crystal	symmetry	method	result
NH₄N₂SeO₂F₅	P2₁/m, no. 11	ML-r2SCAN+SOC	conduction spin splitting 0 meV
TbAu₂V₂	P4/nmm, no. 129	ML-r2SCAN	plasmonic quality −ε1/ε2 at 633 nm 0.1
LaPr2Gd13O24	P63/mmc	ML-r2SCAN	elastic constant (C11) 215 GPa
HfHSBr	P-1, no. 2	ML-r2SCAN+rVV10 shifted to the HSE06 gap	refractive index at long wavelengths 2.4